Estimated by a model fitted to DFT

monoclinic HfO2, complex of substitutional In on the Hf site and Nb on the Hf sublattice at nearest-neighbour separation; surrogate HSE06; complex binding energy for total charge -2 -0.16 eV
CuAu-I ordered InGaAs2 [P-4m2], nearest-neighbor pair of Ta replacing a Ga atom and a Sr atom occupying a Ga site, an ordered alloy; ML-predicted HSE06; binding energy evaluated at the valence band's top 0.54 eV
alpha-quartz SiO2 [P3221], Y on Si's site next to a vacancy of Si; surrogate HSE06 (remark: shallow levels aren't counted); ε(-1/-2) above the valence band maximum 4.47 eV
TaC, substitutional Lu on the C sublattice diffusing with a C vacancy, rock-salt; ML-r2SCAN; migration barrier 4.66 eV
TiO2 [P42/mnm], H interstitial in the -1 charge state, rutile; estimated HSE06; hopping barrier for long-range diffusion 0.72 eV
ZrO2 [P42/nmc], In hopping via vacancies, tetragonal, on Zr's site, paired with a vacancy of Zr, charge -5; ML-estimated r2SCAN; energy barrier for diffusion (excluding formation) 2.57 eV
InGaZnO4 [P2/m], In atom occupying a Zn site paired with a missing Zn atom, an ordered alloy; ML-predicted HSE06 (remark: shallow levels aren't counted); transition level below conduction band (+2/-1) 2.09 eV
α-quartz GeO2 [P3121], Zr at a Ge site next to a Mn interstitial; estimated HSE06; stabilization energy of the pair in Zr_Ge(0) + Mn_i(+2) → Zr_Ge–Mn_i(+2) 0.3 eV